None of the values below was calculated or measured; each is a machine-learned estimate of what the named method would yield. Some random noise has been added.

The ML-estimated r2SCAN+rVV10 result for the relaxed adhesion energy (work per area to split the interface, minimized over which surface keeps the impurity) of Au(001) bonded to zircon-type ZrSiO4(101) with 10.2 F atoms per square nanometre in between (remark: this method failed a lab check: a work of adhesion's change between two substrates) is 1.8 J/m2.
ML-estimated r2SCAN | the Au(111)/NbC(110) (rock salt structure) boundary decorated with 7.1 F atoms per square nanometre (remark: not checked against measurements) | relaxed work of adhesion | about 0.1 J/m²
Density functional theory with ML-estimated r2SCAN puts the work of separation for a layer of W(110) on a substrate of tugarinovite-type WO2(111) with N at 2.7 atoms per nm² sandwiched between them (remark: not checked against measurements) at 2.0 J/m2.
Entry for an interface holding Cl at a coverage of 3/4 ML between Ag(111) and TeO2(101) (paratellurite structure) (remark: not checked against measurements): ML-estimated r2SCAN impurity-modified work of separation = about 0.1 J/m2.
For the NiAl(110)/VSi-ended V3Si(001) (A15 structure) interface after the addition of 3.8 atoms of N per square nanometre (remark: not checked against measurements), ML-estimated r2SCAN gives the interfacial work of separation as 2.5 J/m2.
For a film of Co(0001) on HfO2(111) (baddeleyite structure) with 12.3 N atoms per square nanometre at the interface (remark: not checked against measurements), the relaxed interfacial work of separation at the ML-estimated r2SCAN level of theory is 0.01 J/m².
The ML-estimated r2SCAN+rVV10 relaxed work of separation for an interface holding N at 12.3 atoms per nm² between Os(0001) and ZrO2-ended BaZrO3(001) (cubic perovskite structure) (remark: this method failed a lab check: a work of adhesion's change between two substrates) is 0.38 J/m2.
ML-estimated r2SCAN+rVV10 puts the work of adhesion (energy per area to part the interface into relaxed surfaces, leaving the impurity where the energy is lower) for Tl(0001) on MoSi2(101) (molybdenum disilicide structure) with Cl at a coverage of 1.44 ML between them (remark: this method has passed no lab check, and failed one on pairs that react) at about 1.2 J/m².
For the Ag(111)/OsB2(210) (ruthenium diboride structure) junction incorporating a sheet density of 6.3e14 H atoms per cm² (remark: not checked against measurements), the relaxed adhesion energy (work per area to split the interface, minimized over which surface keeps the impurity) expected from ML-estimated r2SCAN is 1.13 J/m2.
For Ti2N(111) (anti-rutile structure) coated with Bi(0001), with Cr at 2.00 monolayer coverage at the boundary (remark: not checked against measurements), we find the ML-estimated r2SCAN work of separation after relaxation to be about 2.2 J/m2.
For a system consisting of Rh(001) on HfO2(-111) (baddeleyite structure) with O impurities at 6.9e14 cm⁻² between them (remark: this method failed a lab check: a work of adhesion's change between two substrates), the ML-estimated r2SCAN+rVV10 relaxed separation work (lower of the values for leaving the impurity on the film or on the substrate) is about 1.4 J/m2.
Going by ML-estimated r2SCAN, the relaxed adhesion energy (work per area to split the interface, minimized over which surface keeps the impurity) for an interface holding an amount of Al equivalent to 0.38 ML between Pt(111) and baddeleyite-type HfO2(-111) (remark: not checked against measurements) should be about 1.5 J/m2.
For Sr(001) in contact with BaO-ended BaZrO3(001) (cubic perovskite structure) across an interface containing H at 1.12 monolayer coverage (remark: not checked against measurements), the work of adhesion (energy per area to part the interface into relaxed surfaces, leaving the impurity where the energy is lower) expected from ML-estimated r2SCAN is 0.84 J/m².
The ML-estimated r2SCAN data give the relaxed separation work (lower of the values for leaving the impurity on the film or on the substrate) for sinoite-type Si2N2O(110) coated with TiN(001), with 13.5 N atoms per square nanometre at the boundary (remark: not checked against measurements) as 0.0 J/m².
Density functional theory with ML-estimated r2SCAN+rVV10 puts the relaxed separation work (lower of the values for leaving the impurity on the film or on the substrate) for the Cu(111)/HfO2(111) (baddeleyite structure) junction incorporating Mn at 0.67 monolayer coverage (remark: this method failed a lab check: a work of adhesion's change between two substrates) at 2.01 J/m².
